Estimated by a model fitted to DFT

With ML-HSE06, we obtain for the nearest-neighbour pair of a single N interstitial and the Be interstitial in bixbyite In2O3 (Ia-3) (remark: shallow levels aren't counted) a thermodynamic charge transition level (+3/+1) from the valence band of 0.99 eV.
Calculations on a nearest-neighbor pair of a gallium atom occupying a calcium site and arsenic replacing a fluorine atom in α-CaF2 with ML-estimated HSE06 (remark: shallow levels aren't counted) yield a thermodynamic 0/-1 level above the valence band of 5.19 eV.
Calculations on Mn at a B site next to Si in place of one B atom in BN (F-43m) with surrogate HSE06 (remark: shallow levels aren't counted) yield a position of the +1/0 level above the VBM of 2.33 eV.
With ML-HSE06, we obtain for Y substituting for Hf beside a S atom occupying an O site in baddeleyite-type HfO2 (remark: shallow levels aren't counted) a (+5/+3) level measured from the valence band maximum of 1.23 eV.
Calculations on the Ga_Zn-Cr_i pair in B4 ZnO with ML-predicted HSE06 (remark: shallow levels aren't counted) yield a thermodynamic +2/+1 level above the valence band of 1.77 eV.
With surrogate HSE06, we obtain for a germanium atom occupying an aluminum site beside substitutional gallium on the nitrogen sublattice in wurtzite AlN (P63mc) (remark: shallow levels aren't counted) a +3/+2 level relative to the VBM of 0.92 eV.
Calculations on a Ga atom occupying an O site paired with substitutional P on the Si sublattice in alpha-quartz SiO2 with surrogate HSE06 (remark: shallow levels aren't counted) yield a (+4/+3) level measured from the valence band maximum of 0.77 eV.
With ML-estimated HSE06, we obtain for As on Ge's site next to Mg on Ge's site in rutile GeO2 (P42/mnm) (remark: shallow levels aren't counted) a transition level above valence band (0/-1) of 0.85 eV.
Calculations on Lu at a site normally held by Zr paired with a vacancy left by a missing Zr atom at nearest-neighbour distance in HfZrO4 (Pc) (an ordered alloy) with ML-estimated HSE06 (remark: shallow levels aren't counted) yield a 0/-1 charge-state transition energy above the VBM of 1.07 eV.
Calculations on a N_O substitution next to Se at an O site in hexagonal La2O3 with ML-predicted HSE06 (remark: shallow levels aren't counted) yield a ε(+7/+5) referenced to the valence band edge of 0.92 eV.
Calculations on the N_As substitutional defect directly beside substitutional Ag on the Ga site in zinc-blende GaAs (F-43m) with surrogate HSE06 (remark: shallow levels aren't counted) yield a 0/-1 level relative to the VBM of 0.16 eV.
With ML-predicted HSE06, we obtain for a complex of a Cu interstitial and a F interstitial in silicon (remark: shallow levels aren't counted) a ε(+2/0) referenced to the valence band edge of 0.27 eV.